To the reader: each result here is what a machine-learned model estimates the named functional would give, not a calculation or measurement. Some random noise has been added.

Method: ML-DFT-r2SCAN; property: separation energy per unit area (after relaxation, impurity kept on the side that minimizes the energy); structure: the Cu(111)/YTaO₄(010) (M′-fergusonite type) interface after the addition of S impurities at 1.3e15 cm⁻² (remark: not checked against measurements); value: 0.05 J m⁻².
The predicted relaxed separation energy per unit area for Au(111)/B-terminated W₂B(001) (CuAl2 type) with 7.6 Al atoms per square nanometre between film and substrate (remark: not checked against measurements), using ML-DFT-r2SCAN, is 2.2 J m⁻².
Checked the ML-DFT-r2SCAN relaxed interfacial work of separation for Ta-terminated TaN(101̄1) (tungsten carbide structure) covered first with C impurities at 2.5e14 cm⁻² and then with Co(0001) (remark: not checked against measurements) and got about 4.4 J m⁻².
Question: For Fe(110)/NaCl(110) (rock salt type) with 3.0 F atoms per square nanometre between film and substrate (remark: not checked against measurements), what is the separation energy per unit area (after relaxation, impurity kept on the side that minimizes the energy) in ML-DFT-r2SCAN? Answer: 0.49 J m⁻².
System: the Pd(001)/C-terminated WC(0001) (tungsten carbide type) interface with F impurities at 5.7e14 cm⁻² (remark: not checked against measurements); functional: ML-DFT-r2SCAN; work of separation: 2.02 J m⁻².
Using ML-r²SCAN+rVV10, we find that the relaxed interfacial work of separation for a film of Bi(0001) on BiOCl(001) (matlockite type) with 10.8 atoms of Mg per square nanometre at the interface (remark: this method failed a lab check: a work of adhesion's change between two substrates) is 0.3 J m⁻².
Note that the ML-DFT-r2SCAN relaxed separation energy per unit area for the Sn(100)/ZnWO₄(010) (wolframite type) junction incorporating Cl at a coverage of 0.90 ML (remark: not checked against measurements) is 0.2 J m⁻².
In this work, the relaxed adhesion energy (work per area to split the interface, minimized over which surface keeps the impurity) for Ca(111)/TiSi(210) (FeB type) with an amount of F equivalent to 1.64 ML between film and substrate (remark: not checked against measurements) at the ML-DFT-r2SCAN level is 1.3 J m⁻².
[ML-r²SCAN+rVV10] The relaxed work of separation (impurity left on the energetically preferred surface) for Ag(001)/Ti-terminated Ti₅Si₃(0001) (Mn5Si3 type) with 10.5 atoms of S per square nanometre between film and substrate (remark: this method has passed no lab check, and failed one on pairs that react) is about 1.2 J m⁻².
Result for Au(111) on TiSi₂(010) (C49 structure) with Si at a dose of 7.2e14 cm^-2 between them (remark: not checked against measurements), ML-DFT-r2SCAN level, interfacial work of separation (both surfaces relaxed, impurity retained by the one that binds it more strongly): about 1.6 J m⁻².
Question: For a film of RuAl(110) on Y-terminated YB₂(112̄1) (aluminium diboride type) with S at a dose of 2.8e14 cm^-2 at the interface (remark: not checked against measurements), what is the interfacial work of separation in ML-DFT-r2SCAN? Answer: 1.2 J m⁻².
Going by ML-DFT-r2SCAN, the relaxed separation energy per unit area for an overlayer of Mg(0001) on TiB(101) (FeB type) with 5.2e14 atoms/cm² of Cr at the buried interface (remark: not checked against measurements) should be 2.4 J m⁻².
[ML-r²SCAN+rVV10] The relaxed work of separation (cost per unit area of detaching the film, with the impurity on the more favourable face) for ZrSiO₄(101) (zircon type) coated with Ni(111), with 8.5 atoms of C per square nanometre at the boundary (remark: this method failed a lab check: a work of adhesion's change between two substrates) is about 1.56 J m⁻².
The ML-r²SCAN+rVV10 number for the film-substrate work of separation (including relaxation, with the impurity remaining on the surface where it is more stable) of CuAu(101) bonded to LiF(001) (rock salt type) with 1.1e15 N atoms per square centimetre in between (remark: this method failed a lab check: a work of adhesion's change between two substrates) is 0.3 J m⁻².
